Estimated by a model fitted to DFT

{"compound": "tetragonal Zr3Te(110) on top of orthorhombic InGaN2(010) [wurtzite (10-10)]", "method": "ML-estimated r²SCAN+rVV10", "remark": "this method failed a lab check: work of separation", "work of separation per unit area [J/m^2]": 3.63}
{"compound": "hexagonal NbN(10-10) on top of rhombohedral NaYS2(0001)", "method": "ML-estimated r²SCAN+rVV10", "remark": "this method failed a lab check: work of separation", "work of separation per unit area [J/m^2]": 0.45}
{"compound": "P63/mmc Tc(0001) on Pnma IrSi(011)", "method": "ML-estimated r²SCAN+rVV10", "work of separation per unit area [J/m^2]": 3.91}
{"compound": "cubic MgSe(100) on top of trigonal Sm2O2S(0001)", "method": "ML-estimated r²SCAN+rVV10", "work of separation per unit area [J/m^2]": 0.77}
{"compound": "cubic MgAg(111) on top of cubic LaRh2(111)", "method": "ML-estimated r²SCAN+rVV10", "work of separation per unit area [J/m^2]": 2.43}
{"compound": "hexagonal Ru(10-11) on top of cubic LiBr(100)", "method": "ML-estimated r²SCAN+rVV10", "remark": "this method failed a lab check: work of separation", "work of separation per unit area [J/m^2]": 0.66}
{"compound": "Pm-3m YAg(111) on Immm Rb2PtS2(001)", "method": "ML-estimated r²SCAN+rVV10", "remark": "this method failed a lab check: work of separation", "work of separation per unit area [J/m^2]": 0.38}
{"compound": "orthorhombic PtGe(001) on top of tetragonal BiOBr(001)", "method": "ML-estimated r²SCAN+rVV10", "remark": "this method failed a lab check: work of separation", "work of separation per unit area [J/m^2]": 0.32}